Q: What does ML-HSE give for Au on Ca's site in SrCa2S3 (space group P-3m1) (remark: further charges may be stable)?
A: The acceptor ionization energy (0/-1) is 1.29 eV.

Q: What does ML-DD-RSH-CAM give for the point defect V_O in Cu(NO3)2 (space group P21/c, monoclinic) (remark: further charges may be stable)?
A: The acceptor ionization energy (0/-1) is 5.37 eV.